Estimated by a model fitted to DFT

According to estimated r2SCAN+rVV10, rhombohedral Ge₄As₂Te₇ (0001)/rhombohedral antimony telluride (0001) has a work of separation of 0.34 J m⁻².

At the estimated r2SCAN+rVV10 level, AuCu3-type TmIn₃ (100)/trigonal Ho₂O₂Se (0001) (remark: this method failed a lab check: work of separation) shows a work of separation of 1.2 J m⁻².

At the estimated r2SCAN+rVV10 level, cubic ZrRu (100)/orthorhombic thallium(III) fluoride (101) (remark: this method failed a lab check: work of separation) shows a work of separation of 8.62 J m⁻².

According to estimated r2SCAN+rVV10, orthorhombic V₃B₄ (001)/hexagonal titanium monoselenide (10-10) has a work of separation of 2.8 J m⁻².

According to estimated r2SCAN+rVV10, cerium (111)/Zr-terminated 211 MAX-type zirconium tin carbide (0001) (remark: this method has passed no lab check, and failed one on pairs that react) has a work of separation of 2.65 J m⁻².

According to estimated r2SCAN+rVV10, P-62m TaN(10-11) on Pbam Ru5Si3(010) has a work of separation of 3.31 J m⁻².

According to estimated r2SCAN+rVV10, tetragonal Hf₅Te₄ (110)/tetragonal titanium diantimonide (110) has a work of separation of 1.15 J m⁻².

According to estimated r2SCAN+rVV10, P42/nmc ZrO2(001) on Immm LiC(011) has a work of separation of 0.84 J m⁻².